At the ML-r²SCAN with HSE06 band edges level, Ca vacancy in Ca6PtW2O12 [Cm] (in the growth that favours it most) (remark: further charges may be stable) shows a formation energy ΔEf with the Fermi level at the center of the bandgap of 0.22 eV.

According to ML-r²SCAN+rVV10, a neutral S vacancy in RuPS3 [P-1] (S-rich) has an E_form of 1.95 eV.

According to ML-r2SCAN, the Rh₅Ni₆Si₆ (001) surface [I4/mmm, tetragonal] has an adsorption energy of CH₃ calculated with the r²SCAN functional of 0.34 eV.

At the ML-r²SCAN with HSE06's shift level, amorphous As50Sb36S14 (remark: a learned potential made the glass; this method failed a lab check) shows a predicted band gap energy by the Tauc method of 0.44 eV.

According to ML-r²SCAN and r²SCAN+rVV10, Tb4PrNdO10 [C2/c] has a static relative permittivity of 15.2.

According to ML-r2SCAN, the Ti_Au–Au_Ti double antisite in ZnAuTi₆ [Pm-3, cubic] (charge: 0) has a formation energy of a close antisite pair of 0.99 eV.

According to ML-r²SCAN+rVV10 with HSE06 band edges, Ge substituting for In in AlInCu₂Te₄ [I-42m, tetragonal] (remark: further charges may be stable) has an E(+1/0) - E_VBM of 0.53 eV.

At the ML-r2SCAN level, a-TiO₂–SiO₂–SrO (48 mol% TiO₂, 46 mol% SiO₂, 6 mol% SrO) (remark: a learned potential made the glass) shows a form. energy of -2.99 eV/atom.

According to ML-r²SCAN+U, RhPtO3 [P1] has a conduction-band effective mass of 2.14 m_e.

At the ML-r²SCAN+rVV10 level, cubic lanthanum(100)/tantalum oxynitride (11-1) (remark: this method failed a lab check) shows an interface separation energy of 2.31 J/m2.

At the ML-r2SCAN level, a film of tungsten on amorphous zirconia (remark: a learned potential made the glass) shows an ideal work of separation with unrelaxed surfaces of 3.20 J/m2.

According to ML-HSE06, amorphous La69Al21Si6Ti4 oxide (remark: a learned potential made the glass) has a predicted gap with tail states of 5.03 eV.

According to ML-r²SCAN+rVV10, Na4BaCl6 [Cmcm] has a valence-band hole effective mass of 3.15 m_e.

At the ML model of a dielectric-dependent hybrid + spin-orbit coupling level, the Y₀.₅Bi₀.₅GaO₃–Sr₀.₅Pb₀.₅TiO₃ heterointerface, (001) orientation, at the in-plane lattice constant of SrTiO₃ (remark: this method failed a lab check) shows a valence band lineup (Y₀.₅Bi₀.₅GaO₃ measured from Sr₀.₅Pb₀.₅TiO₃) of -0.19 eV.

At the ML-r²SCAN with HSE06 band edges level, Nb on the Sn site in foordite (Nb₂SnO₆) (in the growth that favours it most) (remark: further charges may be stable) shows a formation energy ΔEf with the Fermi level at the center of the bandgap of 1.65 eV.

According to ML-r²SCAN+rVV10, the Sc₂Mg₃Sb (10-16) surface [P6₃/mmc, hexagonal] has a WF of 3.56 eV.